Estimates, from a fitted model

Columns: ML-estimated shear modulus [GPa]; ML-estimated bulk modulus [GPa]; ML-estimated enthalpy of formation from the elements [eV/atom]
LiBrCl4 is 4.91 10 -0.72
Ba2InO6Os is 65 150 -2.27
KNaO is 19.9 40 -1.36
Ni4Sb9.34Sn2.66 is 40.3 80 -0.21
ZnSc2O4 is 78 170 -3.33
NbAl5Bi2O13 is 61 110 -2.79
K5H6F11 is 12.6 24 -2.36
MgMnCl6 is 14.1 21 -1.43
Rb2.04Ni11.96P7 is 55 120 -0.56
PtTiV is 75 200 -0.61
BaCo2Re4O11 is 68 160 -1.78
SbNbCr2O8 is 109 190 -2.31
VGaO4 is 54 110 -2.29
Fe4Sb10.87Ge1.13 is 56 90 -0.08
BaH4SO6 is 12.9 34 -1.75
Gd2CaRh2O7 is 76 170 -2.59
Sc2Se3 is 33.8 56 -1.91
Cd0.52Ca0.48O (Fm-3m) is 63 120 -2.30
SbSn2 is 22.9 48 -0.07
CrGe2 is 85 120 -0.04
Ba3Ti2O7 is 49.9 100 -3.36
Ta2CuC is 77 220 -0.31
Li0.7Rb0.3F is 22.9 42 -3.11
Cs2Ag3SI3 is 6.9 17 -0.88
LaZn2NiF9 is 32.3 80 -3.06
NaNi2Sb3F14 is 19.6 34 -2.37
Ba0.92Ni4P10.17Sn1.83 is 62 100 -0.44
La2AgCl7 is 14.1 37 -2.34
Sm2CuAl2O7 (I4/mmm) is 91 170 -3.21
AlMn2Si is 85 130 -0.33
La5Ir2Al4 is 29.8 69 -0.68
Zn12.35Si0.65Rh is 43.3 100 -0.18